Estimated by a model fitted to DFT

NbAu₂ (10-10) (P6/mmm)/ZnV₂O₆ (201) (C2/m) interface by ML-estimated r2SCAN+rVV10 (remark: this method failed a lab check: work of separation) → W_sep 3.03 J/m2
Cd (0001)/anti-CdI2-type Ta₂C (0001) interface by ML-estimated r2SCAN+rVV10 (remark: this method has passed no lab check, and failed one on pairs that react) → W_sep 2.83 J/m2